- KNb2Co3F16 (Cmcm): ML-r2SCAN+U E_f -2.98 eV atom⁻¹
- PbZr0.25Ti0.75O3/SrSn0.75Ti0.25O3 on LaInO3(001): an ML model of a dielectric-dependent hybrid + SOC (remark: this method failed a lab check) valence band discontinuity ΔE_v (positive if higher in PbZr0.25Ti0.75O3) 1.23 eV
- hexagonal Cu2FeCr12F36 (P-62c): ML-r2SCAN+U E_f -2.78 eV atom⁻¹
- monoclinic InPtCa (C2/m): ML-DFT-r2SCAN modulus of rigidity (G) 26.2 GPa
- FRuB2 (Pnma): ML-DFT-r2SCAN E_f -0.73 eV atom⁻¹
- monoclinic Sc5Hf4As2P2Se6 (C2/m): ML-DFT-HSE06 predicted band gap E_g 0.00 eV
- trigonal La4Te2Rh2Cl3O13 (P312), Al-for-La substitution, defect formation energy minimized over growth conditions: ML-r2SCAN with HSE06 band edges (remark: further charges may be stable) defect formation energy at mid-gap 2.44 eV
- Li16Zn8Al16O37S2 (P1), neutral Zn vacancy, Zn-rich: ML-r2SCAN+rVV10 defect formation energy 1.21 eV
- tetragonal Sn2NiFeNb2 (I-42d): ML-DFT-HSE06 predicted band gap E_g 0.84 eV
- triclinic Ta5Zr4Si2B2P7 (P-1): ML-r2SCAN+rVV10 α_V/3 at 300 K 6.4 10⁻⁶/K
- monoclinic Cu3As2O8 (P21/c), neutral missing As atom, μ_As at the As-rich limit: ML-DFT-r2SCAN defect formation energy 7.68 eV
- amorphous In41As34Ti25 oxide: ML-r2SCAN+rVV10 (remark: a learned potential made the glass) elastic modulus 89 GPa
- amorphous Ga55Se20Hf25: ML-r2SCAN+rVV10 (remark: a learned potential made the glass) energy of formation -0.43 eV atom⁻¹
- triclinic Mg2V2Ba4O11 (P-1), (10-3) slab: ML-DFT-r2SCAN E_surf 0.77 J/m²
- cubic CoAl(100)/rhombohedral CrGeTe3(0001) Schottky contact: ML-r2SCAN+rVV10 with HSE06 band edges (remark: this method failed a lab check) Schottky barrier to the conduction band 0.27 eV
- Pnma BaCl2(100) on P-3m1 SrMg2N2(10-11): ML-r2SCAN+rVV10 with HSE06 band edges valence band discontinuity ΔE_v (positive if higher in BaCl2) -4.48 eV